According to ML-HSE, the point defect Sc_Cd in CdSnP2 [No. 122] (remark: further charges may be stable) has a transition level above valence band (+1/0) of 1.20 eV.
At the ML-r2SCAN with HSE06 band edges level, the AuSn/Si(100) interface (remark: this method failed a lab check) shows an electron barrier of 0.64 eV.
According to ML-r²SCAN, the (1 0 1) facet of Co2PdPt3 [No. 4] has a surface energy of 1.86 J/m2.
According to ML-r2SCAN+rVV10, ZrAl3(001) grown on Cu2WS4(001) (remark: this method failed a lab check) has a work of separation of 1.10 J/m².
According to ML-r2SCAN with HSE06's shift, amorphous Mo36Mg29Si22Zr13 oxynitride with 44% N (remark: a learned potential made the glass; this method failed a lab check) has an estimated Tauc gap of 3.26 eV.
According to ML-r²SCAN, the a-Al2O3/ZnRh interface (remark: a learned potential made the glass; this method failed a lab check) has an effective work function of 4.16 eV.
At the ML-r²SCAN level, DyKGaSi2 [No. 139] shows a phonon-limited resistivity at 300 K of 39.7 μΩ cm.
According to ML-r²SCAN, the (0 0 1) facet of YbNbF7 [No. 11] has a work function of 5.12 eV.
At the ML model of a learned potential level, glassy Sc16.9Si12.7Y11.5O40.6N18.3 shows a density of 4.00 g/cm³.
According to ML-r²SCAN, the Cu–In antisite pair in YCuIn [No. 189] (charge: 0) has an energy to exchange two nearby atoms of 0.94 eV.
According to ML-RPBE, the (0 1 0) facet of Rh6CuGa5 [No. 65] has an adsorption energy of NH by RPBE of 0.72 eV.
At the ML-HSE level, Li4MnV3CuP4O17 [No. 14] shows an estimated band gap of 2.71 eV.
At the ML-r2SCAN+rVV10 level, 2L-MgSbSe3 (remark: this method failed a lab check) shows a work of separation of 0.292 J/m².
According to ML-r²SCAN, ZnAgSn4Pd2 [No. 25] has a bulk modulus of 86 GPa.
According to ML-r²SCAN, Ca8Cr7H24 [No. 221] has a shear modulus of 55 GPa.
According to ML-HSE06 + spin-orbit coupling, the In0.375Ga0.625As0.5P0.5–CdSe heterointerface (substrate: GaAs(001)) (remark: this method failed a lab check) has a hole barrier from the first layer into the second of 0.41 eV.